Properties predicted by machine learning for real and hypothetical materials

We ran ML-r2SCAN+rVV10 with HSE06 band edges on the cubic CsAu(100)/cubic Ge(110) interface, lattice match 2 and found that its VBO (film relative to the substrate) is -1.05 eV. When the cubic Ge(111)/cubic ZnGa2O4(110) interface is calculated with ML-r2SCAN+rVV10 with HSE06 band edges, the VBO (film relative to the substrate) is 3.54 eV. We ran ML-r2SCAN+rVV10 with HSE06 band edges on the cubic Li2S(111)/cubic Ar(111) interface and found that its VBO (film relative to the substrate) is 5.95 eV. When the orthorhombic SnS(100)/trigonal SnO2(10-10) interface is calculated with ML-r2SCAN+rVV10 with HSE06 band edges, the VBO (film relative to the substrate) is 2.80 eV. We ran ML-r2SCAN+rVV10 with HSE06 band edges on P63mc BeO(10-10) on R-3m Sb2Te2Se(0001) and found that its VBO (film relative to the substrate) is -3.77 eV. When the hexagonal CdSe(11-20)/cubic BaO(100) interface is calculated with ML-r2SCAN+rVV10 with HSE06 band edges, the VBO (film relative to the substrate) is 0.28 eV. When the C-type Lu2O3(110)/cubic AlP(110) interface is calculated with ML-r2SCAN+rVV10 with HSE06 band edges, the VBO (film relative to the substrate) is -2.31 eV. When the rhombohedral NaScO2(0001)/tetragonal ZnGa2Se4(100) interface is calculated with ML-r2SCAN+rVV10 with HSE06 band edges, the VBO (film relative to the substrate) is 1.40 eV. We ran ML-r2SCAN+rVV10 with HSE06 band edges on the orthorhombic OsP2(101)/tetragonal LaOCl(001) interface and found that its VBO (film relative to the substrate) is 2.89 eV. We ran ML-r2SCAN+rVV10 with HSE06 band edges on I-43d Bi4Ge3O12(110) on I4/mcm CsN3(112) and found that its VBO (film relative to the substrate) is -0.56 eV. When I-42d MgSiAs2(101) on P3221 SiO2(10-10), fit 3 is calculated with ML-r2SCAN+rVV10 with HSE06 band edges, the VBO (film relative to the substrate) is 3.91 eV. When the trigonal SrMg2Sb2(0001)/trigonal CaMg2As2(0001) interface, lattice match 2 is calculated with ML-r2SCAN+rVV10 with HSE06 band edges, the VBO (film relative to the substrate) is 0.20 eV.